# Estimates from a network trained on simulations for possibly hypothetical materials

ErTmSnS5 (space group P21)
functional: ML-r2SCAN
electronic part of the relative permittivity at the r²SCAN level: 7.33

DyClF2 (space group P21/m)
functional: ML-r2SCAN
clamped-ion dielectric permittivity ε(∞): 3.06

K6Na2I3BrO2 (space group Cmcm)
functional: ML-r2SCAN and r2SCAN+rVV10
clamped-ion dielectric permittivity ε(∞): 2.83

BaGa2O4 (space group P21/m)
functional: ML-r2SCAN
electronic part of the relative permittivity at the r²SCAN level: 3.69